A fitted model's guesses for known or invented materials (not calculations):

- AlInSe<sub>3</sub>(0001) (space group R3m): ML-r²SCAN+rVV10 ionization potential 6.03 eV
- AsK<sub>2</sub>NaO<sub>4</sub>(001) (space group P4/mmm): ML-r²SCAN ionization potential 4.25 eV